{"formula": "triclinic Ag13Cu4MgAl15Se7S25", "sg": "P1", "xc": "ML-HSE", "estimated band gap [eV]": 2.66}
{"formula": "AgGe2O2(AsO4)", "sg": "C2/c", "xc": "ML-HSE", "estimated band gap [eV]": 3.70}
{"formula": "orthorhombic Ba3NaSr3B3O11", "sg": "P2_12_12_1", "xc": "ML-HSE", "estimated band gap [eV]": 5.77}
{"formula": "Ba2Sr2RuO6", "sg": "P1", "xc": "ML-HSE", "estimated band gap [eV]": 1.78}
{"formula": "triclinic Sr3P2SN6", "sg": "P1", "xc": "ML-HSE", "estimated band gap [eV]": 4.02}
{"formula": "orthorhombic Ca3MoN4", "sg": "Pnma", "xc": "ML-HSE", "estimated band gap [eV]": 3.31}
{"formula": "KLiPaS3", "sg": "Cmcm", "xc": "ML-HSE", "estimated band gap [eV]": 2.49}
{"formula": "LiRb3Zn2O4", "sg": "P21/m", "xc": "ML-HSE", "estimated band gap [eV]": 3.58}
{"formula": "rhombohedral Cs2RbV3Br12", "sg": "R-3", "xc": "ML-HSE", "estimated band gap [eV]": 2.27}
{"formula": "monoclinic CsSmP4O12", "sg": "P2_1/c", "xc": "ML-HSE", "remark": "4f levels left out", "estimated band gap [eV]": 7.54}
{"formula": "LiBC", "sg": "P-6m2", "xc": "ML-HSE", "estimated band gap [eV]": 0.95}
{"formula": "triclinic Ca4Be3(SO4)F12", "sg": "P-1", "xc": "ML-HSE", "estimated band gap [eV]": 8.77}